Predictions of a model fitted to DFT for possibly hypothetical materials.

tetragonal Al₃₂Ge₁₅CS₁₆ (P4̄), magnesium substituting for aluminum
functional: an ML model of the study of a defect (r2SCAN+rVV10, against HSE06's band edges, with one trapped carrier's self-interaction removed)
remark: further charges may be stable
mid-gap defect formation energy in the most favourable chemical-potential limit: 1.48 eV

triclinic Ag₆Ca₂SrAs₆O₂₁ (P1̄)
functional: ML-r2SCAN meta-GGA
B0: 66 GPa

TiAl(101)/CaZrO₃(001) interface
functional: ML-r2SCAN+rVV10
remark: this method failed a lab check
interfacial work of separation: 1.81 J/m²

In(001)/single-layer SnO junction
functional: ML-r2SCAN+rVV10 with HSE06 band edges
remark: this method failed a lab check
n-type Schottky barrier height: 1.67 eV

a-Si₀.₆Sr₀.₃₇Ta₀.₀₃O₁.₆₄₅
functional: an ML model of a learned potential
density ρ: 3.38 g/cm^3

monoclinic Cu₂Nd₄O₇ (C2/m)
functional: ML-r2SCAN+U
remark: without LO-TO splitting
maximum zone-center phonon frequency (no LO-TO splitting): 651 cm⁻¹

cubic MgSe(100) with a tetragonal Cu₂CdSiTe₄(001) overlayer
functional: ML-r2SCAN+rVV10 with HSE06 band edges
valence band offset Ev(film) − Ev(substrate): 1.05 eV

cubic CoCr₂O₄(111) with a tetragonal AlGaAs₂(100) [zincblende (110)] overlayer
functional: ML-r2SCAN+rVV10 with HSE06 band edges
valence band offset Ev(film) − Ev(substrate): 1.37 eV